Compound, Symmetry, Functional, C_abs/V of a small sphere in water (700–1350 nm) [μm²/μm³]
Ni6GeAs, P4/mmm, ML-DFT (r2SCAN), 2.4
Ni2SnPd, P4/mmm, ML-DFT (r2SCAN), 2.7